Estimated by a model fitted to DFT

ZB GaAs, H–Li complex (Hᵢ–Liᵢ) by ML-predicted HSE -> pair binding energy for Hᵢ⁺¹ + Liᵢ⁺¹ → (Hᵢ-Liᵢ)⁺² (isolated defects minus complex) -0.23 eV
diamond cubic Si, Pd–Pd complex (Pd_Si–Pd_Si) by estimated HSE -> pair binding energy for Pd_Si⁻¹ + Pd_Si⁻¹ → (Pd_Si-Pd_Si)⁻² (isolated defects minus complex) 1.04 eV
w-AlN, Ca–In complex (Ca_Al–In_Al) by ML-HSE -> pair binding energy for neutral defects (isolated defects minus complex) -0.05 eV
α-Al₂O₃ (R3̄c, No. 167), Ta–Mn complex (Ta_Al–Mnᵢ) by ML-predicted HSE -> pair binding energy for Ta_Al⁻² + Mnᵢ⁻¹ → (Ta_Al-Mnᵢ)⁻³ (isolated defects minus complex) 1.35 eV
monoclinic ZrO2 (P21/c), Ba on Zr's site next to I on O's site by ML-predicted HSE -> pair binding energy for Ba_Zr⁰ + I_O⁺¹ → (Ba_Zr-I_O)⁺¹ (isolated defects minus complex) 1.32 eV
sinoite (Si₂N₂O), In–Li complex (In_Si–Li_Si) by surrogate HSE -> pair binding energy for In_Si⁻¹ + Li_Si⁻¹ → (In_Si-Li_Si)⁻² (isolated defects minus complex) 0.02 eV
hexagonal GaN, Sc–Si complex (Sc_Ga–Si_N) by ML-estimated HSE -> pair binding energy for Sc_Ga⁰ + Si_N⁺¹ → (Sc_Ga-Si_N)⁺¹ (isolated defects minus complex) 0.01 eV
zinc-blende GaP (F-43m), C on Ga's site next to a vacancy of Ga by surrogate HSE -> pair binding energy for C_Ga⁺¹ + Vac_Ga⁻³ → (C_Ga-Vac_Ga)⁻² (isolated defects minus complex) 1.53 eV